Estimated by a model fitted to DFT

Ge2ON2(100) deposited on Ca2GeO4(010) | ML-predicted r2SCAN+rVV10 | interface separation energy: 2.73 J m⁻²
RhSi(110) deposited on NbPd3(001) | ML-predicted r2SCAN+rVV10 | interface separation energy: 3.99 J m⁻²
R-3m CdCl2(0001) on I-42d MgGeAs2(110) | ML-predicted r2SCAN+rVV10 | interface separation energy: 0.18 J m⁻²
Ca(100) deposited on PaIr3(110) | ML-predicted r2SCAN+rVV10 | interface separation energy: 3.5 J m⁻²
MoSi2(110) deposited on HoAs(100) | ML-predicted r2SCAN+rVV10 | interface separation energy: 1.79 J m⁻²
Pmmn Ag3Sn(100) on R3m KNO3(11-20) | ML-predicted r2SCAN+rVV10 (remark: this method failed a lab check: work of separation) | interface separation energy: 0.39 J m⁻²
R-3c Zr3O(10-11) on R-3 CaSnO3(10-14) | ML-predicted r2SCAN+rVV10 (remark: this method failed a lab check: work of separation) | interface separation energy: 3.16 J m⁻²
MnTiO3(0001) deposited on Mg3Sb2(0001) | ML-predicted r2SCAN+rVV10 | interface separation energy: 1.44 J m⁻²
ZrRh3(100) deposited on BaNbO3(100) | ML-predicted r2SCAN+rVV10 | interface separation energy: 3.19 J m⁻²
W2C(010) deposited on WP2(010) | ML-predicted r2SCAN+rVV10 | interface separation energy: 3.33 J m⁻²
ZrGe(110) deposited on NbB(001) | ML-predicted r2SCAN+rVV10 | interface separation energy: 3.65 J m⁻²
BaAg5(11-21) deposited on LaMg3(100) | ML-predicted r2SCAN+rVV10 | interface separation energy: 1.75 J m⁻²
MgB2(10-10) deposited on TiB2(0001) | ML-predicted r2SCAN+rVV10 | interface separation energy: 6.38 J m⁻²
Pt(001) on Ca-ended CaZrO3(010) (orthorhombic perovskite structure) | ML-predicted r2SCAN+rVV10 (remark: this method failed a lab check: a work of adhesion's change between two substrates) | work of interfacial separation per unit area: 1.62 J m⁻²
NdMg2(110) deposited on Pb(111) | ML-predicted r2SCAN+rVV10 | interface separation energy: 1.53 J m⁻²
P4/mmm TiAl(001) on P63mc MoN(11-20) | ML-predicted r2SCAN+rVV10 | interface separation energy: 5.06 J m⁻²
NbSb2(10-1) deposited on MgTe(10-10) | ML-predicted r2SCAN+rVV10 (remark: this method failed a lab check: work of separation) | interface separation energy: 0.52 J m⁻²
MoB2(10-14) deposited on LiNbO2(0001) | ML-predicted r2SCAN+rVV10 (remark: this method failed a lab check: work of separation) | interface separation energy: 1.05 J m⁻²
Fe(110) deposited on SiC(110) [F-43m] | ML-predicted r2SCAN+rVV10 (remark: this method failed a lab check: work of separation) | interface separation energy: 3.98 J m⁻²
F-43m ScPdSb(110) on I-42d AgInTe2(001) | ML-predicted r2SCAN+rVV10 | interface separation energy: 1.5 J m⁻²
BaZrN2(001) deposited on Sr2PdO3(001) | ML-predicted r2SCAN+rVV10 | interface separation energy: 1.11 J m⁻²
LaS(100) deposited on B13C2(0001) | ML-predicted r2SCAN+rVV10 | interface separation energy: 2.26 J m⁻²
Mo3Ge(100) deposited on MgCu2(100) | ML-predicted r2SCAN+rVV10 | interface separation energy: 3.66 J m⁻²
Na2S(110) deposited on NiF2(110) | ML-predicted r2SCAN+rVV10 | interface separation energy: 1.12 J m⁻²
C2/c Cu6Sn5(110) on Cc Cu2SiSe3(010) | ML-predicted r2SCAN+rVV10 (remark: this method failed a lab check: work of separation) | interface separation energy: 0.95 J m⁻²
Hf5Te4(100) deposited on LaCu2(10-10) | ML-predicted r2SCAN+rVV10 | interface separation energy: 1.23 J m⁻²
Bi4O7(010) deposited on NaYS2(0001) | ML-predicted r2SCAN+rVV10 | interface separation energy: 1.45 J m⁻²
RbAu(100) deposited on BaZrO3(100) | ML-predicted r2SCAN+rVV10 | interface separation energy: 0.91 J m⁻²
MoP(10-10) deposited on MgPd(111) | ML-predicted r2SCAN+rVV10 | interface separation energy: 2.78 J m⁻²
PtGe(001) deposited on NbTe2(10-1) | ML-predicted r2SCAN+rVV10 | interface separation energy: 0.5 J m⁻²
cubic La(110) deposited on MoC(10-10) | ML-predicted r2SCAN+rVV10 | interface separation energy: 3.61 J m⁻²
NbGa3(101) deposited on ZnWO4(111) | ML-predicted r2SCAN+rVV10 (remark: this method failed a lab check: work of separation) | interface separation energy: 1.09 J m⁻²